Rough figures, taken from calculations and perturbed at random.

This section concerns diffusion of interstitial S in hafnium zirconate (Pc, No. 7, ordered ferroelectric, doubly positive), whose upper bound on the migration barrier (in all three dimensions) in approximate r²SCAN is 1.72 eV.
With approximate r²SCAN, the upper bound on the migration barrier (within the (2 0 -1) plane) for diffusion of interstitial Mg in gallium sesquioxide (C2/m, No. 12, β-phase, doubly positive) is 0.7 eV.
This section concerns diffusion of interstitial Ga in lithium metatantalate (R3c, No. 161, rhombohedral, triply positive), whose upper bound on the migration barrier (in all three dimensions) in approximate r²SCAN is about 2.89 eV.
The upper bound on the migration barrier (in all three dimensions) for B migration by the interstitial mechanism in SiC (P63mc, 4H, charge +1), according to approximate r²SCAN, is about 1.02 eV.
For the upper bound on the migration barrier (in all three dimensions) for diffusion of interstitial H in indium gallium zinc oxide (P2/m, No. 10, ordered crystalline, singly positive), the approximate r²SCAN value is about 1.49 eV.
The approximate r²SCAN functional places the upper bound on the migration barrier (in all three dimensions) for H migration by the interstitial mechanism in HfO2 (P21/c, monoclinic, charge -1) (remark: The r2SCAN search in the smaller supercell gave a path whose top lies 0.5 eV above this path's highest saddle in that same cell) at 1.9 eV.
The approximate r²SCAN data give the upper bound on the migration barrier (in all three dimensions) for migration of the $\mathrm{Ga_{Ti}}$–$\mathrm{V_{Ti}}$ pair in titanium (P6$_3$/mmc, No. 194, hcp) as 1.4 eV.
This section concerns migration of the $\mathrm{Al_{Ta}}$–$\mathrm{V_{Ta}}$ pair in tantalum(III) nitride (P$\bar{6}$m2, No. 187, WC-type) (remark: 2 of the search's elastic bands or relaxations gave no result, which could hide a lower path), whose upper bound on the migration barrier (in all three dimensions) in approximate r²SCAN is about 3.9 eV.
According to approximate r²SCAN, the upper bound on the migration barrier (in all three dimensions) for diffusion of interstitial Co in hafnium(IV) oxide (Pca2$_1$, No. 29, polar orthorhombic, triply positive) (remark: At the highest saddle the closed shell isn't the lowest electronic state; If the spin changes on the way, to 4 unpaired electrons, the barrier in r2SCAN could be as low as 2.86 eV; If the spin changes on the way, to 4 unpaired electrons, the barrier in HSE06 could be as low as 2.84 eV; If the spin changes on the way, to 2 unpaired electrons, the barrier in r2SCAN in the smaller cell could be as low as 3.11 eV) equals 4.24 eV.
[approximate r²SCAN] The upper bound on the migration barrier (in all three dimensions) for Br migration by the interstitial mechanism in GaN (P63mc, wurtzite, charge +1) (remark: In r2SCAN a form with the displaced host atom further from the guest, or the host further rearranged, lies up to 0.2 eV below the lowest compact form) is 1.17 eV.
For diffusion of interstitial Cu in zirconium(IV) silicate (I4$_1$/amd, No. 141, zircon-type, singly positive), approximate r²SCAN gives the upper bound on the migration barrier (in all three dimensions) as about 2.19 eV.
Here the upper bound on the migration barrier (in all three dimensions) for diffusion of interstitial Ru in yttrium(III) fluoride (Pnma, No. 62, orthorhombic, singly positive, unpaired electrons: 1) is given by approximate r²SCAN as 2.1 eV.
Approximate r²SCAN upper bound on the migration barrier (in all three dimensions) for diffusion of interstitial Cl in InGaAs$_2$ (P$\bar{4}$m2, No. 115, ordered zinc-blende, singly negative) (remark: The lowest form's or the saddle's largest moves, in the smaller cell and then in HSE06, add up to over 0.8 Å, so HSE06's value is less sure): about 1.3 eV.
Q: What is the approximate r²SCAN upper bound on the migration barrier (within the (1 0 0) plane) for diffusion of interstitial Si in gallium sesquioxide (C2/m, No. 12, β-phase, net charge +4) (remark: In r2SCAN a form with the displaced host atom further from the guest, or the host further rearranged, lies up to 0.2 eV below the lowest compact form)? A: 2.84 eV.
For diffusion of interstitial Ta in disilicon dinitride oxide (Cmc2$_1$, No. 36, orthorhombic, doubly positive, unpaired electrons: 3), we find the approximate r²SCAN upper bound on the migration barrier (within the (1 0 0) plane) to be about 4.1 eV.
In the case of Cl migration by the vacancy mechanism in GeO2 (P3121, α-quartz, on O's site, paired with a vacancy of O, charge +3) (remark: The guest and the vacancy have formal charges of one sign, so they may repel, and be kept together only by the definition), the upper bound on the migration barrier (in all three dimensions) from approximate r²SCAN is about 2.97 eV.
